Machine-learning estimates, not calculations

We ran estimated HSE06 on a F_i interstitial beside a Se atom occupying a Si site in 4H-SiC (remark: shallow levels aren't counted) and found that its position of the 0/-1 level above the VBM is 2.53 eV.
We ran surrogate HSE06 on the Bi_C-Mg_C pair in diamond and found that its binding energy (positive if they attract) (Bi_C(+1) + Mg_C(-2) → Bi_C–Mg_C(-1)) is 4.34 eV.